Estimates, from a fitted model

# ML-estimated static relative permittivity; ML-estimated atomic volume [Å³]
cubic Cu₀.₉Ba₀.₁O (Fm3̄m, no. 225): 13.1, 11.6
Sr0.1Mg0.9O: 11.2, 10.2
RbSe3Ta: 24.3, 28
cubic Ga₂Ca₃O₆ (Pa3̄, no. 205): 12.5, 13.2
Li₀.₀₅Ti₀.₀₁Sn₀.₀₁Ni₀.₉₃O: 12.1, 9.2
MoTiCa₂O₆: 35.2, 11.5
CsAlH5S12As3: 7.1, 22
O₆PbSiTe: 19.9, 13.1
TaGdBa₂O₆: 38.5, 15.3
Nb₄Ca₅Te₁₅: 22.9, 30
monoclinic TiTa₂MgO₈ (P2/c, no. 13): 23.8, 11.1
SnNb₂O₇: 31.6, 12.4
Yb2CuO4: 17.0, 11.9
Pr2SiO5: 13.6, 14.4
RbCl0.94F0.06: 4.98, 35
CaGe₂B₂O₈: 8.0, 11.0
Ca₀.₃₃Sr₀.₆₇MnO₃: 38.8, 11.1
As0.32P0.68: 14.6, 20
Cs₂CuH₆C₂O₉: 5.8, 12.7
SnMgO₃: 10.3, 11.1
ZnTi₂SrO₆: 132, 11.3
tetragonal LiBrO₂ (P4₂/ncm, no. 138): 5.8, 15.1
SrH2O2: 8.1, 12.0
Li₃.₁₂P₀.₄As₀.₆O₄: 6.4, 10.2